Surrogate-model predictions

{"compound": "4H-SiC", "system": "Mo on C's site next to P on C's site", "method": "estimated HSE06", "energy released by the reaction Mo_C(+1) + P_C(+1) → Mo_C–P_C(+2) [eV]": -0.36}
{"compound": "diamond cubic Si", "space_group": "Fd-3m", "system": "Ag-on-Si substitution adjacent to the C-on-Si substitution", "method": "ML-predicted HSE06", "remark": "shallow levels aren't counted", "transition level below conduction band (0/-1) [eV]": 0.49}
{"compound": "β-Ga2O3", "system": "extra Cl atom between lattice sites immediately neighbouring an extra Cu atom between lattice sites", "method": "ML-estimated HSE06", "remark": "shallow levels aren't counted", "+1/0 charge-state transition energy above the VBM [eV]": 3.14}